Rough figures, taken from calculations and perturbed at random.

Based on approximate r²SCAN, the three-dimensional diffusion barrier (upper limit) for Sb migration by the interstitial mechanism in SnO (P4/nmm, tetragonal, charge -1) is estimated at 1.45 eV.
Going by approximate r²SCAN, the three-dimensional diffusion barrier (upper limit) for Ta_i migration in HfO2 (P21/c, No. 14, monoclinic, charge state +2, unpaired electrons: 1) should be about 3.0 eV.
In the case of Pt_i migration in InGaZnO4 (P2/m, No. 10, ordered crystalline, charge state +2), the activation barrier for migration along the (0 0 1) plane (upper bound) from approximate r²SCAN is 2.88 eV.
In the case of vacancy-assisted diffusion of substitutional Sn on Zn sites in ZnO (charge state 0), the three-dimensional diffusion barrier (upper limit) from approximate r²SCAN is about 1.3 eV.
For Cu_i migration in SnO (P4/nmm, No. 129, tetragonal, charge state +1), approximate r²SCAN gives the three-dimensional diffusion barrier (upper limit) as 1.6 eV.
Turning to F migration by the vacancy mechanism in HfO2 (Pca21, polar orthorhombic, on O's site, paired with a vacancy of O, charge +1) (remark: At the highest saddle the closed shell isn't the lowest electronic state; If the spin changes on the way, to 2 unpaired electrons, the barrier in r2SCAN could be as low as 2.42 eV; If the spin changes on the way, to 2 unpaired electrons, the barrier in HSE06 could be as low as 2.57 eV; In r2SCAN, in the smaller cell, this record's own spin lies at only 1.73 eV at the highest saddle of the path with 2 unpaired electrons), the approximate r²SCAN activation barrier for migration along the (0 1 0) plane (upper bound) amounts to about 3.27 eV.
Note that the approximate r²SCAN three-dimensional diffusion barrier (upper limit) for vacancy-assisted diffusion of substitutional N on O sites in La2O3 (P-3m1, No. 164, hexagonal, charge state +1) is about 1.2 eV.
Within approximate r²SCAN, the three-dimensional diffusion barrier (upper limit) for Hf_i migration in LiTaO3 (R3c, No. 161, rhombohedral, charge state +4) comes to about 5.16 eV.
The entry for Sb_i migration in YF3 (Pnma, No. 62, orthorhombic, charge state -1) (remark: The r2SCAN search in 64 sites also met a path whose top is at only about 0.5 eV; The lowest form's or the saddle's largest moves, in the smaller cell and then in HSE06, add up to over 0.8 Å, so HSE06's value is less sure) records the approximate r²SCAN three-dimensional diffusion barrier (upper limit) as 0.9 eV.
Within the approximate r²SCAN approximation, the three-dimensional diffusion barrier (upper limit) for vacancy-assisted diffusion of substitutional B on Y sites in YOF (R-3m, No. 166, rhombohedral, charge state -3) (remark: The lowest form's or the saddle's largest moves, in the smaller cell and then in HSE06, add up to over 0.8 Å, so HSE06's value is less sure) takes the value 4.10 eV.
The three-dimensional diffusion barrier (upper limit) obtained with approximate r²SCAN for Al_i migration in SiO2 (P3221, No. 154, α-quartz, charge state +3) is about 1.76 eV.
Estimated activation barrier for migration along the (1 0 0) plane (upper bound) for Sn migration by the vacancy mechanism in Al2O3 (C2/m, θ-phase, on Al's site, paired with a vacancy of Al, charge -2) (remark: The r2SCAN search in the smaller supercell gave a path whose top lies 0.3 eV above this path's highest saddle in that same cell) (approximate r²SCAN): 3.3 eV.
The table lists the approximate r²SCAN three-dimensional diffusion barrier (upper limit) for vacancy-assisted diffusion of substitutional Cl on S sites in WS2 (P63/mmc, No. 194, bulk 2H, charge state +1) (remark: At the highest saddle the closed shell isn't the lowest electronic state) as about 5.08 eV.
Approximate r²SCAN predicts the activation barrier for migration along the (1 0 0) plane (upper bound) for vacancy-assisted diffusion of substitutional S on O sites in Al2O3 (C2/m, No. 12, θ-phase, charge state +2) to be about 2.31 eV.
This section concerns vacancy-assisted diffusion of substitutional Sn on Al sites in Al2O3 (R-3c, No. 167, corundum, charge state -2) (remark: 1 of the search's elastic bands or relaxations gave no result, which could hide a lower path), whose three-dimensional diffusion barrier (upper limit) in approximate r²SCAN is about 2.1 eV.
For S_i migration in Al2O3 (C2/m, No. 12, θ-phase, charge state 0), the activation barrier for migration along the (2 0 -1) plane (upper bound) expected from approximate r²SCAN is 2.8 eV.
With exchange and correlation described by approximate r²SCAN, the activation barrier for migration along the (0 0 1) plane (upper bound) for Ar_i migration in InGaZnO4 (P2/m, No. 10, ordered crystalline, charge state 0) is about 1.13 eV.
Going by approximate r²SCAN, the three-dimensional diffusion barrier (upper limit) for interstitial vanadium diffusion in GeO2 (P3121, No. 152, α-quartz, charge state +2, unpaired electrons: 3) should be about 1.43 eV.
